Machine-learning estimates, not calculations

Compound & Space group & Case & Method & Remark & Result \\
\hline
monoclinic ZrO2 & - & Lu substituting for Zr and the O monovacancy on neighbouring sites & surrogate HSE06 & shallow levels aren't counted & E(-1/-2) − E_VBM 5.21 eV \\
4H-SiC & P63mc & F_i-Si_i complex & surrogate HSE06 & - & binding energy of the pair in charge state 0 1.34 eV \\
wurtzite ZnO & P63mc & Co_i-Fe_i complex & ML-estimated HSE06 & - & binding energy for Co_i(+2) + Fe_i(+2) → Co_i–Fe_i(+4) -1.4 eV \\
InGaZnO4 & P2/m & one Ca atom in place of a host In atom in the first coordination shell of one W atom in place of a host Zn atom, an ordered alloy & surrogate HSE06 & shallow levels aren't counted & +2/+1 level relative to the VBM 2.39 eV \\
monoclinic HfO2 & - & Te occupying one O site and a single Mg atom replacing Hf side by side & estimated HSE06 & shallow levels aren't counted & +2/0 level, VBM-referenced 2.19 eV \\
rutile SnO2 & - & complex of carbon at a tin site and carbon substituting for tin & ML-predicted HSE06 & - & energy lowering upon pairing, C_Sn(+1) + C_Sn(+2) → C_Sn–C_Sn(+3) 1.57 eV \\
C & Fd-3m & one N atom in place of a host C atom in the first coordination shell of the F interstitial & estimated HSE06 & shallow levels aren't counted & ε(-1/-2) measured down from the conduction band edge 0.09 eV \\
wurtzite AlN & - & Ag on interstitial sites in charge state +2 & ML-estimated r2SCAN & - & activation energy for migration 1 eV \\
α-GaN & - & F on N's site next to a vacancy of N & ML-predicted HSE06 & - & stabilization energy of the pair in F_N(+2) + v_N(+1) → F_N–v_N(+3) -0.69 eV \\
Al2O3 & C2/m & Cu migration by the interstitial mechanism, θ-phase, charge +2 & surrogate r2SCAN & - & hopping barrier for long-range diffusion 0.26 eV \\
zinc-blende GaAs & - & complex of F replacing an As atom and a Sn_Ga substitution & surrogate HSE06 & - & pair binding energy at total charge +3 -0.6 eV \\
anatase TiO2 & I41/amd & substitutional selenium on the oxygen sublattice next to a cobalt atom at an interstitial site & surrogate HSE06 & - & energy lowering upon pairing, Se_O(+2) + Co_i(+3) → Se_O–Co_i(+5) -0.27 eV \\